Estimates for ideal, clean interfaces

compound  theory  remark  interfacial work of separation [J/m^2]
hexagonal Ti5Si3 (10-10)/orthorhombic Ti2Se (100)  ML-estimated r²SCAN+rVV10  -  3.34
La (001)/VN (001) (rock salt type) stack  ML-estimated r²SCAN+rVV10  this method has passed no lab check, and failed one on pairs that react  2.03
cubic PdGa (111)/cubic CoGa (110)  ML-estimated r²SCAN+rVV10  -  2.75
P-3m1 Sm2O2S(0001) on C2/m Y2Si2O7(110)  ML-estimated r²SCAN+rVV10  -  1.75
cubic ZnS (110)/hexagonal MoTe2 (0001)  ML-estimated r²SCAN+rVV10  -  0.27
cubic Pt (110)/orthorhombic Bi2SiO5 (110)  ML-estimated r²SCAN+rVV10  this method failed a lab check: work of separation  1.4
cubic LaMg3 (100)/monoclinic NbTe2 (20-1)  ML-estimated r²SCAN+rVV10  -  1.47
Ir (001)/B-terminated Mo2B (001) (CuAl2 type) stack  ML-estimated r²SCAN+rVV10  this method has passed no lab check, and failed one on pairs that react  5.52
cubic PrMg2 (111)/cubic CoSi (100)  ML-estimated r²SCAN+rVV10  -  2.93
Pt(111) on KBr(110) (rock salt structure)  ML-estimated r²SCAN+rVV10  this method failed a lab check: a work of adhesion's change between two substrates  0.63
tetragonal Gd2BiO2 (101)/trigonal Co2AlSi2 (0001)  ML-estimated r²SCAN+rVV10  -  1.43
orthorhombic SrRuO3 (010)/tetragonal PaAs2 (001)  ML-estimated r²SCAN+rVV10  -  4.13
Ru (0001)/Sr2TiO4 (001) (K2NiF4 type) stack  ML-estimated r²SCAN+rVV10  this method failed a lab check: a work of adhesion's change between two substrates  1.01
Pm-3m ScAl3(111) on Im-3m Na(110)  ML-estimated r²SCAN+rVV10  -  0.97
cubic Ge (111)/tetragonal SrZnF4 (112)  ML-estimated r²SCAN+rVV10  -  0.94
tetragonal SrZnF4 (001)/hexagonal ZnO (10-10)  ML-estimated r²SCAN+rVV10  -  1.18
I-42d AgAlSe2(110) on I-42d MgGeP2(110)  ML-estimated r²SCAN+rVV10  -  1.33
tetragonal Gd2BiO2 (001)/trigonal BaMg2As2 (0001)  ML-estimated r²SCAN+rVV10  this method failed a lab check: work of separation  1.16
cubic K2S (111)/hexagonal MgTe (10-10)  ML-estimated r²SCAN+rVV10  -  0.48
cubic YZn (110)/orthorhombic BaNb2O6 (010)  ML-estimated r²SCAN+rVV10  this method failed a lab check: work of separation  1.55
Co (0001)/CoSi (110) (FeSi type) stack  ML-estimated r²SCAN+rVV10  this method has passed no lab check, and failed one on pairs that react  3.6
Fm-3m NaCl(100) on P42/mnm GeO2(100)  ML-estimated r²SCAN+rVV10  -  0.2
tetragonal Cu2HgSiTe4 (110)/monoclinic BaBiO3 (111)  ML-estimated r²SCAN+rVV10  -  0.71
R-3c Ni3C(11-23) on P63/mmc Ru(10-10)  ML-estimated r²SCAN+rVV10  -  4.47
I4/mcm Ni2B(101) on P4/nmm Ba2OTe(001)  ML-estimated r²SCAN+rVV10  this method failed a lab check: work of separation  1.04
trigonal Ti3O (0001)/rhombohedral B6O (0001)  ML-estimated r²SCAN+rVV10  this method failed a lab check: work of separation  4.77
P4mm PbTiO3(210) on P-4m2 InGaP2(100) [zincblende (110)]  ML-estimated r²SCAN+rVV10  -  0.98
tetragonal MnPt (001)/tetragonal Ta2B (001)  ML-estimated r²SCAN+rVV10  -  4.86
cubic Ag (100)/monoclinic Pd5B2 (201)  ML-estimated r²SCAN+rVV10  -  2.59
rhombohedral RbLuS2 (0001)/tetragonal LaOF (001)  ML-estimated r²SCAN+rVV10  -  0.23
P63/mmc Re(10-10) on Pnma SrZnO2(001)  ML-estimated r²SCAN+rVV10  this method failed a lab check: work of separation  1.92
orthorhombic NaAlF4 (010)/cubic HfPdSn (110)  ML-estimated r²SCAN+rVV10  -  0.47